interface between largely disordered HfRu and ZrO2 | ML-r2SCAN (remark: a learned potential made the glass; this method failed a lab check) | effective gate work function φm,eff: 3.71 eV
largely disordered MgSr on amorphous Al2O3 | ML-r2SCAN (remark: a learned potential made the glass; this method failed a lab check) | effective gate work function φm,eff: 3.15 eV